Estimates for ideal, clean interfaces

At the ML-r2SCAN+rVV10 level, pyrite-type PdSb2(100)/body-centered tetragonal In(001) shows a work of separation of 1.1 J/m².
At the ML-r2SCAN+rVV10 level, Pnma K2SO4(100) on Ibam SiS2(100) shows a work of separation of 0.2 J/m².
At the ML-r2SCAN+rVV10 level, hexagonal MoSe2(0001)/tetragonal BiOCl(001) shows a work of separation of 0.3 J/m².
At the ML-r2SCAN+rVV10 level, hexagonal TaSi2(10-11)/hexagonal ScTe(10-13) shows a work of separation of 2.2 J/m².